Properties predicted by machine learning for possibly hypothetical materials (not simulated directly)

Q: What does ML-r2SCAN+rVV10 and r2SCAN give for GdB2TeS2Br3 (Amm2)?
A: The position of the strongest infrared absorption band is 773 cm^-1.

Task: estimate the ML-r2SCAN+U and HSE06 result for O12Ru2Y5 (P1).
Answer: position of the strongest infrared absorption band 418 cm^-1

Task: estimate the ML-r2SCAN+U result for ordered Sr0.5Ca0.5O (Cmcm).
Answer: position of the strongest infrared absorption band 244 cm^-1

Q: What does ML-r2SCAN+U and HSE06 give for Ag3AuF6 (R-3c)?
A: The position of the strongest infrared absorption band is 465 cm^-1.

Task: estimate the ML-DFT (r2SCAN) result for O9Sr3Y4 (R3).
Answer: position of the strongest infrared absorption band 280 cm^-1

Task: estimate the ML-r2SCAN and HSE06 result for Mo2O36Sc18W (P-3).
Answer: position of the strongest infrared absorption band 380 cm^-1

Task: estimate the ML-DFT (r2SCAN) result for Gd2O2Se (P6_3/mmc).
Answer: position of the strongest infrared absorption band 332 cm^-1

Q: What does ML-r2SCAN+U and HSE06 give for Mn2NbO7P (Cm)?
A: The position of the strongest infrared absorption band is 878 cm^-1.

Task: estimate the ML-r2SCAN+U and HSE06 result for dolomite-type B2MnO6Sn.
Answer: position of the strongest infrared absorption band 1217 cm^-1

Task: estimate the ML-r2SCAN+U and HSE06 result for MnNi(PO4)2 (P21/m).
Answer: position of the strongest infrared absorption band 962 cm^-1

Task: estimate the ML-DFT (r2SCAN) result for MnO7P2Sr (P2_1).
Answer: position of the strongest infrared absorption band 1056 cm^-1

Q: What does ML-DFT (r2SCAN) give for TlIO3 (R3)?
A: The position of the strongest infrared absorption band is 666 cm^-1.

Task: estimate the ML-DFT (r2SCAN) result for BeMgSe2 (I-42d).
Answer: position of the strongest infrared absorption band 426 cm^-1

Task: estimate the ML-DFT (r2SCAN) result for CaFLiTe (P4/nmm).
Answer: position of the strongest infrared absorption band 242 cm^-1

Q: What does ML-DFT (r2SCAN) give for Al2K2O10Si3 (Fdd2)?
A: The position of the strongest infrared absorption band is 993 cm^-1.

Q: What does ML-DFT (r2SCAN) give for Ca2CuInTe4 (P4/mmm)?
A: The position of the strongest infrared absorption band is 116 cm^-1.

Q: What does ML-r2SCAN+U and HSE06 give for Cl5Mn2O (P1)?
A: The position of the strongest infrared absorption band is 641 cm^-1.

Task: estimate the ML-DFT (r2SCAN) result for AgLa3S7Sn (P6_3).
Answer: position of the strongest infrared absorption band 195 cm^-1

Q: What does ML-DFT (r2SCAN) give for CoFr3O3 (P2_1/m)?
A: The position of the strongest infrared absorption band is 617 cm^-1.

Task: estimate the ML-DFT (r2SCAN) result for AlGeO3 (P-31m).
Answer: position of the strongest infrared absorption band 597 cm^-1

Task: estimate the ML-DFT (r2SCAN) result for CsF5Pu (C2/c).
Answer: position of the strongest infrared absorption band 454 cm^-1

Q: What does ML-r2SCAN+rVV10 and r2SCAN give for BiFe3LuNa6Se9 (P-1)?
A: The position of the strongest infrared absorption band is 178 cm^-1.

Q: What does ML-r2SCAN+U+rVV10 and HSE06 give for I2Sb (I4/m)?
A: The position of the strongest infrared absorption band is 87 cm^-1.

Q: What does ML-DFT (r2SCAN) give for C16H14N2O5 (P-1)?
A: The position of the strongest infrared absorption band is 2190 cm^-1.

Q: What does ML-r2SCAN+rVV10 and r2SCAN give for KPrS2 (R-3m)?
A: The position of the strongest infrared absorption band is 175 cm^-1.

Task: estimate the ML-r2SCAN+U and PBEsol+U result for Bi2MgMnO6 (C2/c).
Answer: position of the strongest infrared absorption band 344 cm^-1

Q: What does ML-DFT (r2SCAN) give for Cs2Na(NH2)3 (P42/m)?
A: The position of the strongest infrared absorption band is 377 cm^-1.

Q: What does ML-r2SCAN+U and HSE06 give for BiF9Fe2 (P-3m1)?
A: The position of the strongest infrared absorption band is 458 cm^-1.

Task: estimate the ML-DFT (r2SCAN) result for BeBrNa4O12Si4Tb (I-4).
Answer: position of the strongest infrared absorption band 992 cm^-1

Q: What does ML-r2SCAN+U and HSE06 give for Zn6Re5O16 (Cmce)?
A: The position of the strongest infrared absorption band is 551 cm^-1.

Task: estimate the ML-r2SCAN+rVV10 and r2SCAN result for C12H14O16Zn3 (P-1).
Answer: position of the strongest infrared absorption band 2551 cm^-1

Q: What does ML-r2SCAN+U and HSE06 give for Hf2Mn2O8Ti (R3)?
A: The position of the strongest infrared absorption band is 351 cm^-1.